Estimates, from a fitted model

# ML-estimated electron effective mass [m₀]; ML-estimated formation energy [eV atom⁻¹]; ML-estimated melting temperature [kelvin]; ML-estimated Debye temperature θ_D [K]; ML-estimated compression modulus [GPa]
Cu0.8GaInO4Zn0.2, 1.30 -1.8 1735 450 174
Ba(TlTe2)2, 0.245 -0.70 884 130 22.1
magnesium methanide, 0.297 -0.06 1838 800 98
strontium selenide Sr3Se4, 0.460 -1.9 1451 230 41.9
magnesium zinc nitride Mg0.6Zn2.4N2, 0.114 -0.30 1571 470 134
AgAl5S8, 0.54 -1.2 1459 340 52
PCd2, 0.079 -0.14 921 210 63
Sb1.16Cr0.84Te3, 0.417 -0.23 943 170 34.0
aluminum silver selenide Al5AgSe8, 0.261 -1.0 1405 250 43.2
Gd3Si2ClO8, 14.7 -3.5 2012 430 122
tetragonal NaSe0.8S0.2 (No. 140), 0.452 -1.0 829 230 23.0
K2Mg5As4, 0.254 -0.8 1428 310 35.5
SbTeCl, 0.286 -0.45 669 160 26.3
PtC0.8I0.2Cl2O, 6.9 -0.57 508 140 13.4
gallium silver oxide Ga5AgO8, 0.298 -2.0 1707 440 167
CdH3BrO5, 1.11 -0.67 598 260 27.5
Sc0.055Cd1.45In1.045Sn0.45O4, 0.203 -1.7 1697 370 158
KGe2P3 (C2/c), 0.442 -0.30 1017 290 32.3
Cd3N2, 0.0484 0.25 1177 280 112
bismuth silver telluride BiAg3Te3, 0.297 -0.14 807 120 29.6
hafnium copper sulfide HfCu2S4, 0.90 -0.9 1288 250 69
As2F18K2MgTe, 2.92 -2.5 600 230 17.7
Eu5Si2Sb6, 0.329 -0.9 1333 190 39.5
Pb0.6Sn0.4Se, 0.055 -0.47 1203 180 52